Values estimated by a neural network for possibly hypothetical materials (not calculations):

RaSr2Ge2O10 in I-4 was studied in ML-r2SCAN meta-GGA, where its heat of formation equals -1.99 eV per atom.